ML estimates for real and hypothetical materials (not calculations):

According to ML-HSE06, Ba₂LaNbO₆ (R3̄) has a predicted band gap of 4.67 eV. According to ML-HSE06, Ca₄Al₂Hf₂O₁₁ (C2) has a predicted band gap of 5.98 eV. According to ML-HSE06, TaSiO₃N (Ima2) has a predicted band gap of 3.66 eV. According to ML-PBE0, Ca₇PbF₁₆ (R3̄m) has a predicted band gap of 7.70 eV. According to ML-HSE06, Sr2CaB6O12 (R-3) has a predicted band gap of 6.97 eV. At the ML-HSE06 level, Li3Ce2AgSe6 (C2/m) shows a predicted band gap of 1.28 eV. According to ML-HSE06, BaRhF6 (R-3) has a predicted band gap of 2.27 eV. According to ML-HSE06, RhNiAl (I4mm) has a predicted band gap of 0.00 eV. At the ML-HSE06 level, HfTaO₄ (P1̄) shows a predicted band gap of 1.20 eV. According to ML-DD-r²SCANH with spin-orbit coupling, Na₄Zn₃V₃O₁₂I (R3c) has a predicted band gap of 5.88 eV. According to ML-GW (G₀W₀@HSE06), KIn₅Sb₂P₃ (I4̄) has a predicted band gap of 0.16 eV. According to ML-HSE06, CdPdTeO₆ (P3̄1c) has a predicted band gap of 3.21 eV. At the ML-HSE06 level, Ag₃Be₆O₆(RhO₃) (P6̄2m) shows a predicted band gap of 2.86 eV. At the ML-HSE06 level, H₂Ge₂C₂O (P3̄m1) shows a predicted band gap of 3.55 eV. At the ML-HSE06 level, HgSb₄Te₇ (P3̄m1) shows a predicted band gap of 0.11 eV. At the ML-HSE06 level, Ga₂GeBiSe₂ (Amm2) shows a predicted band gap of 0.36 eV. At the ML-HSE06 level, Zr₄TiZnSb₂ (I4/mcm) shows a predicted band gap of 0.00 eV. At the ML-HSE06 level, Zr₃In₂Ag₃Sn₄Rh₃Au₂₁ (Pmn2₁) shows a predicted band gap of 0.00 eV. At the ML-HSE06 level, lithium barium orthosilicate (Li₂BaSiO₄) (P2₁/m) shows a predicted band gap of 6.40 eV. According to ML-G0W0 with spin-orbit coupling, Zn5BeTe4Br4 (Cmm2) has a predicted band gap of 3.27 eV. According to an ML model of an optimally tuned hybrid with spin-orbit coupling, Cu3SbS3 (P212121) has a predicted band gap of 1.91 eV. According to ML-HSE06, GdCl₂F (P6₃/mmc) has a predicted band gap of 5.85 eV. At the ML-GW (G₀W₀@HSE06) level, AgIn₂SbS₂ (I4̄m2) shows a predicted band gap of 0.57 eV. At the ML-HSE06 level, Sr₂₃CoSi₈O₄₀ (P4) shows a predicted band gap of 4.57 eV.